Estimated by a model fitted to DFT

crystal; theory; remark; result
SrAg₅(101̄0) covered by bcc W(111); ML-predicted r2SCAN+rVV10; -; ideal work of separation (W_sep) 2.76 J m-2
SrRuO₃(010) covered by Fe₃Al(110); ML-predicted r2SCAN+rVV10; -; ideal work of separation (W_sep) 3.98 J m-2
Fm-3m VH2(111) on P42/mnm MgH2(100); ML-predicted r2SCAN+rVV10; this method failed a lab check: work of separation; ideal work of separation (W_sep) 1.43 J m-2
fcc Co(100) covered by HfC(100); ML-predicted r2SCAN+rVV10; -; ideal work of separation (W_sep) 3.01 J m-2
ZrSi₂(010) covered by Na(100); ML-predicted r2SCAN+rVV10; -; ideal work of separation (W_sep) 1.31 J m-2
Cu₃VS₄(110) covered by FeRh(110); ML-predicted r2SCAN+rVV10; this method failed a lab check: work of separation; ideal work of separation (W_sep) 1.66 J m-2
MgAu(110) covered by Pd₃S(111); ML-predicted r2SCAN+rVV10; -; ideal work of separation (W_sep) 2.67 J m-2
Pd₃Te₂(021) covered by YB₄(110); ML-predicted r2SCAN+rVV10; -; ideal work of separation (W_sep) 2.9 J m-2
MgO₂H₂(0001) covered by ε-GaSe(0001); ML-predicted r2SCAN+rVV10; -; ideal work of separation (W_sep) 0.22 J m-2
Cu(111) covered by Rh(111); ML-predicted r2SCAN+rVV10; -; ideal work of separation (W_sep) 4 J m-2
SrZn₂P₂(101̄1) covered by Ge(100); ML-predicted r2SCAN+rVV10; -; ideal work of separation (W_sep) 0.9 J m-2
CaGeN₂(001) covered by Er(101̄0); ML-predicted r2SCAN+rVV10; this method failed a lab check: work of separation; ideal work of separation (W_sep) 3.2 J m-2
Fm-3m Rb2SnCl6(110) on R-3c AlF3(11-20); ML-predicted r2SCAN+rVV10; -; ideal work of separation (W_sep) 0.6 J m-2
ZrMo₂(111) covered by Sm(0001); ML-predicted r2SCAN+rVV10; -; ideal work of separation (W_sep) 3.67 J m-2
ZrB₂(101̄1) covered by CoSi(110); ML-predicted r2SCAN+rVV10; -; ideal work of separation (W_sep) 3.13 J m-2
Nb₅Se₄(110) covered by Mo(100); ML-predicted r2SCAN+rVV10; -; ideal work of separation (W_sep) 2.6 J m-2
Cu₃Al(100) covered by Ti₂AlC(0001); ML-predicted r2SCAN+rVV10; -; ideal work of separation (W_sep) 4.16 J m-2
tetragonal HfO₂(100) covered by ZnCl₂(010); ML-predicted r2SCAN+rVV10; -; ideal work of separation (W_sep) 1.07 J m-2
Co(0001)/MoB₂(011̄2) stack; ML-predicted r2SCAN+rVV10; this method has passed no lab check, and failed one on pairs that react; separation work 3.74 J m-2
SrWO₄(112) covered by TaGe₂(101̄0); ML-predicted r2SCAN+rVV10; this method failed a lab check: work of separation; ideal work of separation (W_sep) 1.12 J m-2
Li(110)/Ta-terminated tungsten carbide-structured TaN(101̄1) stack; ML-predicted r2SCAN+rVV10; this method has passed no lab check, and failed one on pairs that react; separation work 2.13 J m-2
NiAl(110) covered by ThSe(100); ML-predicted r2SCAN+rVV10; -; ideal work of separation (W_sep) 2.1 J m-2
Si₂CN₄(100) covered by CoAl(110); ML-predicted r2SCAN+rVV10; this method failed a lab check: work of separation; ideal work of separation (W_sep) 1.6 J m-2
Im-3m V(110) on I4/mmm OsAl2(110); ML-predicted r2SCAN+rVV10; this method failed a lab check: work of separation; ideal work of separation (W_sep) 4.67 J m-2
ZrW₂(110) covered by MnPt(110); ML-predicted r2SCAN+rVV10; -; ideal work of separation (W_sep) 4.44 J m-2
Ag(001)/MgGa₂O₄(001) stack; ML-predicted r2SCAN+rVV10; this method failed a lab check: a work of adhesion's change between two substrates; separation work 0.82 J m-2
CaTe(100) covered by Sr₃SiO(010); ML-predicted r2SCAN+rVV10; -; ideal work of separation (W_sep) 0.71 J m-2
Au(111)/Sn-terminated Zr₂SnC(0001) stack; ML-predicted r2SCAN+rVV10; this method has passed no lab check, and failed one on pairs that react; separation work 2.22 J m-2
P63/mmc Na3P(0001) on P-3m1 Ba5Ta4O15(0001); ML-predicted r2SCAN+rVV10; -; ideal work of separation (W_sep) 1 J m-2
SrSn(111) covered by V₃S(110); ML-predicted r2SCAN+rVV10; -; ideal work of separation (W_sep) 1.34 J m-2
Pt₂Si₃(101̄0) covered by CoGe₂(111); ML-predicted r2SCAN+rVV10; -; ideal work of separation (W_sep) 2.05 J m-2
PdSe₂(001) covered by TiB₂(101̄1); ML-predicted r2SCAN+rVV10; this method failed a lab check: work of separation; ideal work of separation (W_sep) 1.55 J m-2